{"formula": "InTi on amorphous HfO2 with 4.5 O/nm² between them", "xc": "ML-r2SCAN", "remark": "a learned potential made the glass", "unrelaxed work of separation [J/m²]": 3.11}
{"formula": "crystalline Ta3NbC4 in contact with a-HfSiO4, with 4.5 O/nm² at the interface", "xc": "ML-r2SCAN", "remark": "a learned potential made the glass", "unrelaxed work of separation [J/m²]": 1.92}